Estimates, from a fitted model

# ML-estimated elastic modulus [GPa]
Mn₂Si₄Mo: 320
YbScSi₂O₇: 200
Ag₀.₈₅Sn₀.₁₅: 77
Ti₃Si₀.₄₈Ge₀.₅₂C₂: 320
YHo₂NbO₇: 200
AlFe₂Ta: 360
Ni₂Ga: 160
Nb₂Ga₃ (space group Cmcm): 220
Hf2TiN4: 360
Ti0.43Nb0.57C: 512
Ta0.54Mn0.111Zn0.259Te0.09: 200
Cu₀.₃₁Zr₀.₆₉B₂: 420
Ag₂Se₀.₉₇S₀.₀₃: 35
Tm₀.₉₆Pr₀.₀₄PO₄: 170
NiAu₂: 120
Co(AlSe₂)₃: 57